compound & space group & theory & result \\
\hline
TlAg2S2 (thallium silver sulfide) & I4/mmm, tetragonal & ML-r²SCAN & free-carrier plasma energy without interband screening 3.04 eV \\
NiTi7O16 (nickel titanium oxide) & P2/c, monoclinic & ML-r2SCAN + SOC & conduction-band spin-splitting coefficient α 0.0000 eV Å \\